Surrogate-model predictions

Task: estimate the ML-predicted r²SCAN result for Sb migration by the interstitial mechanism in Al2O3 in C2/m (θ-phase, charge +1).
Answer: migration barrier 0.47 eV

Task: estimate the ML-r²SCAN result for N migration by the interstitial mechanism in ZrO2 in P21/c (monoclinic, charge +1).
Answer: migration barrier 2.23 eV